Approximate values: calculated results with some random noise added.

Approximate r²SCAN W_sep (unrelaxed) for a-HfSiO₄ with a largely disordered IrLa metal gate, interfacial oxygen 2 nm⁻² (remark: a learned potential made the glass): about 2.49 J m⁻².
The electron barrier from Hg₀.₃₁₂₅Zn₀.₆₈₇₅Se into InP for the HgZnSe (Hg content 31.25%)/InP heterojunction on InP(110) (remark: this method failed a lab check: barrier for electrons), according to approximate HSE06 with spin–orbit coupling, is 0.61 eV.
With the approximate r2SCAN (VASP, relaxed) functional, the shift in the Schottky barrier for electrons for P for Ge in plane 4 (site 4, with 3 Ge and 1 Si as neighbours) at a contact of amorphous Ti0.50(Si,Ge)0.50 on Si0.5Ge0.5, sample 4 works out to -0.42 eV.
For the hole barrier from GaN into Sc₀.₆Zr₀.₄O₁.₇ of a-Sc₀.₆Zr₀.₄O₁.₇ on top of GaN (remark: a learned potential made the glass), approximate r2SCAN with hybrid band edges yields 1.35 eV.
We consider AlP0.25Sb0.75/InP0.9375Sb0.0625 on InP(110), for which the approximate HSE06 with spin–orbit coupling electron barrier from AlP₀.₂₅Sb₀.₇₅ into InP₀.₉₃₇₅Sb₀.₀₆₂₅ is -0.40 eV.
Our approximate r²SCAN estimate of the upper limit of the migration energy for three-dimensional diffusion for diffusion of interstitial Pd in polar orthorhombic hafnium oxide (neutral charge state) is 2.06 eV.
For tungsten containing dissolved tellurium at 650 kelvin, approximate r²SCAN gives the ΔG_seg (bulk → GB) as -2.4 eV.
The entry for the CuZn (110)/1L PtSe₂ junction records the approximate r2SCAN+rVV10 W_ad (unrelaxed) as about 1.10 J m⁻².
Modelling C2/m In2Si2O7(110) on Fdd2 Sr3P4(100) with approximate r2SCAN+rVV10 with HSE06 band edges, one finds that the electron barrier from Sr₃P₄ into In₂Si₂O₇ is about 0.09 eV.
The approximate r2SCAN+rVV10 with HSE06 band edges value of the p-type Schottky barrier for the VSe₂/1L MoSSe (Se side down) junction (remark: this method failed a lab check: a barrier's change between two contacts, against spectra) is about 0.6 eV.
The value we adopt for the approximate r2SCAN+rVV10 work per unit area to separate the interface into two free surfaces of P4/nmm ThOSe(001) on P42/ncm AuBr(001) is about 0.05 J m⁻².
The predicted hole barrier from GaSe into CeO₂ for a film of ε-GaSe (0001) on CeO₂ (111), using approximate r2SCAN+rVV10 with HSE06 band edges, is 1.00 eV.
For iridium containing dissolved zirconium at 750 kelvin, the solute segregation energy at the strongest trapping site expected from approximate r²SCAN is about -0.8 eV.
The short answer is that the approximate HSE06 charge-state transition level (0/-) referenced to the VBM for an Al–Al defect pair (Al_Si–Al_Si) in sinoite (disilicon dinitride oxide) is about 0.77 eV.
The approximate r²SCAN data give the impurity energy on the N sublattice in the fourth atomic plane of GaN, referenced to the principal interfacial site for S in place of N at the interface of AlN on GaN(0001) (2.85×10¹⁴ per cm²) as about 0.1 eV.
Within the approximate HSE06 approximation, the binding energy of the complex (positive means attraction) for Fermi energy at mid-gap for a S–Li defect pair (S_O–Liᵢ) in quartz (silica) (#154) (remark: S_O–Li_i(+1) is lower with its parts further apart) takes the value -0.69 eV.
[approximate r2SCAN with hybrid band edges] The electron barrier from Si into B₁O₀.₉₁N₀.₃₉ for a-BO₀.₉₁N₀.₃₉ on top of Si (remark: a learned potential made the glass; this method failed its lab check) is 3.81 eV.
Applied to a-HfO₂ with a crystalline IrNb metal gate, interfacial oxygen 2 nm⁻² (remark: a learned potential made the glass), approximate r²SCAN gives the W_sep (unrelaxed) as about 4.15 J m⁻².
